Machine-learning estimates, not calculations

Within estimated r²SCAN+rVV10, a ZrPtGe(100)/Ti$_5$Si$_3$(10$\bar{1}$0) junction is found to have a work of interfacial separation of 3.87 J/m2.
Fm-3m NbN(100) on Fm-3m CoSi2(110) was studied in estimated r²SCAN+rVV10, where its work of interfacial separation equals 2.38 J/m2.
Fm-3m CeO2(111) on C2/c BiO2(111) was studied in estimated r²SCAN+rVV10, where its work of interfacial separation equals 1.72 J/m2.
Within estimated r²SCAN+rVV10, a TaMoN(001)/CdGeAs$_2$(101) junction (remark: this method failed a lab check: work of separation) is found to have a work of interfacial separation of 0.64 J/m2.
Within estimated r²SCAN+rVV10, a TaRuSb(110)/Ba$_2$NF(10$\bar{1}$4) junction is found to have a work of interfacial separation of 1.48 J/m2.
a HfB$_{12}$(111)/LuIr$_2$(111) junction was studied in estimated r²SCAN+rVV10, where its work of interfacial separation equals 6.03 J/m2.
an In(001)/Dy$_2$O$_2$Te(101) junction was studied in estimated r²SCAN+rVV10 (remark: this method failed a lab check: work of separation), where its work of interfacial separation equals 0.76 J/m2.
a V$_3$B$_4$(112)/PdTe$_2$(0001) junction was studied in estimated r²SCAN+rVV10, where its work of interfacial separation equals 1.83 J/m2.
a TaS$_2$(0001)/Co$_2$Si(001) junction was studied in estimated r²SCAN+rVV10, where its work of interfacial separation equals 1.53 J/m2.
Im-3m Na(110) on P63/mmc Tl(10-11) was studied in estimated r²SCAN+rVV10, where its work of interfacial separation equals 0.82 J/m2.
Within estimated r²SCAN+rVV10, a CoGe(110)/hexagonal MoS$_2$(0001) junction (remark: this method failed a lab check: work of separation) is found to have a work of interfacial separation of 0.82 J/m2.
Within estimated r²SCAN+rVV10, a Cu(110)/CuBSe$_2$(110) junction (remark: this method failed a lab check: work of separation) is found to have a work of interfacial separation of 1.26 J/m2.